# Output of a DFT surrogate for real and hypothetical materials

When CaNi2Al9 [I4_1/amd, #141] is calculated with ML-r²SCAN, the ΔE_f is -0.32 eV/atom.